Machine-learning estimates, not calculations

We ran surrogate r²SCAN+rVV10 on Pb(001) bonded to NaTaO₃(010) (remark: this method failed a lab check: a work of adhesion's change between two substrates) and found that its work of separation is 0.37 J/m². When R32 Ni3Se2(10-11) on F-43m YPtSb(100) is calculated with surrogate r²SCAN+rVV10 (remark: this method failed a lab check: work of separation), the work of separation is 1.27 J/m². We ran surrogate r²SCAN+rVV10 on Pm-3m LuMg(110) on Pm-3m Sc3InN(110) and found that its work of separation is 1.9 J/m². When the I4/mmm In(101)/Pm3̄m FeNi₃(111) interface is calculated with surrogate r²SCAN+rVV10, the work of separation is 2.54 J/m².